# ML estimates for real and hypothetical materials (not calculations)

With ML-r²SCAN+rVV10, we obtain for Pm-3m Sc3InN(110) on I-42d CuInS2(110) (remark: this method failed a lab check) a work of separation of 2.36 J/m².
With ML-r2SCAN meta-GGA, we obtain for As2 Ni2 Y1 (space group P4/nmm, #129) a plasma frequency of 3.89 eV.
With ML-r²SCAN+rVV10, we obtain for I26F18N8O6 (space group P-1) a hole mass of 2.56 m_e.
Calculations on Ba1 H6 Ni1 (space group R-3m, #166) with ML-HSE06 hybrid DFT yield an estimated band gap of 3.26 eV.
With ML-r2SCAN meta-GGA, we obtain for C7 Ge2 Zr8 (space group P-3m1, #164) a formation energy of -0.91 eV/atom.
With ML-r2SCAN meta-GGA, we obtain for Ca7 Ge4 O16 (space group Cmcm, #63) a hole mass of 5.3 m_e.
Calculations on the MgWO$_{4}$(−111) (wolframite structure)–RuAl(110) interface with ML-r²SCAN+rVV10 (remark: this method failed a lab check) yield a work of separation of 1.11 J/m².
Calculations on amorphous HfSiO$_{4}$ covered by Hf$_{3}$Ta with ML-r2SCAN meta-GGA (remark: a learned potential made the glass) yield a unrelaxed work of separation of 3.07 J/m².
Calculations on Ag2 Lu1 (space group Fd-3m, #227) with ML-r2SCAN meta-GGA yield an estimated band gap of 0.00 eV.
With ML-r²SCAN+rVV10, we obtain for In1 Mg7 Sb32 Sm16 (space group I-42m, #121) a shear modulus of 31.6 GPa.
Calculations on B1 C12 K1 Si1 (space group P6/m, #175) with ML-r²SCAN, quasi-harmonic to first order yield a mean linear thermal expansion at 300 K by r2SCAN of 6.0 10⁻⁶/K.
Calculations on Al2 O5 Sr2(001) (space group P2$_{1}$/c, #14) (from the bulk band edges) with ML-HSE06 hybrid DFT yield an ionization energy of 6.42 eV.